Estimated by a model fitted to DFT

With ML-predicted HSE06, we obtain for the Lu_Hf-Y_Hf complex in polar orthorhombic HfO2 a binding energy of the -2 complex of -0.16 eV.

Calculations on an extra, interstitial Ni atom beside Cu in place of one Al atom in α-Al2O3 (R-3c) with ML-predicted HSE06 yield a binding energy associated with Cu_Al(-2) + Ni_i(0) → Cu_Al–Ni_i(-2) of 0.8 eV.

With ML-predicted HSE06, we obtain for the Mn_i defect in the first coordination shell of one P atom in place of a host Si atom in 4H-SiC a Fermi-level-dependent binding energy at the valence band's top of -1.12 eV.

With surrogate HSE06, we obtain for a defect pair of an interstitial F atom and an interstitial vanadium atom in Si-I a binding energy (positive if they attract) (F_i(+1) + vanadium_i(+1) → F_i–vanadium_i(+2)) of 0.42 eV.